formula; functional; remark; result
amorphous ZrO2 with a CoIn overlayer, with 7 O/nm² at the interface; ML-r²SCAN; a learned potential made the glass; unrelaxed work of separation 2.26 J/m²
amorphous Te41Si8Se51; ML-r²SCAN+rVV10; a learned potential made the glass; density 4.76 g/cm³